compound, functional, remark, gate electrode EWF [eV]
"film of crystalline Zr₃Tl on a-HfSiO₄, with 7 interfacial O atoms per nm²", ML-r2SCAN meta-GGA, a learned potential made the glass; this method failed a lab check, 3.95
film of crystalline HfNbN₂ on a-ZrO₂, ML-r2SCAN meta-GGA, a learned potential made the glass; this method failed a lab check, 3.82
film of crystalline Ta₃ZrN₄ on a-SiO₂, ML-r2SCAN meta-GGA, a learned potential made the glass; this method failed a lab check, 4.61
film of Ti₃W on a-SiO₂, ML-r2SCAN meta-GGA, a learned potential made the glass; this method failed a lab check, 3.73
film of Ti₃Sn on a-SiO₂, ML-r2SCAN meta-GGA, a learned potential made the glass; this method failed a lab check, 4.10
film of largely disordered Tl₃Al on a-SiO₂, ML-r2SCAN meta-GGA, a learned potential made the glass; this method failed a lab check, 3.69
film of Sc₃Be on a-ZrO₂, ML-r2SCAN meta-GGA, a learned potential made the glass; this method failed a lab check, 3.61
film of Sn₃F on a-ZrO₂, ML-r2SCAN meta-GGA, a learned potential made the glass; this method failed a lab check, 4.09